Predictions of a model fitted to DFT for known or invented materials (not simulated directly).

crystal; theory; interfacial energy per unit area (γ_int) [J m⁻²]
SiGe(110) with an YPb3 overlayer; ML-r²SCAN; 0.4